Estimates, from a fitted model

ML-estimated linear expansion coefficient [10⁻⁶/K]:
S2O, 26.9
TiRu₂Al, 8.9
Mn₃.₃₇Ge₀.₆₃ (P6₃/mmc, No. 194), 17.6
DyP₆, 8.8
MgCoSi₀.₆Ge₀.₄O₄, 10.2
ZnN₂O₆, 26.1
LaCr₀.₄Mg₀.₆O₃, 10.5
La4Mo3O12, 9.6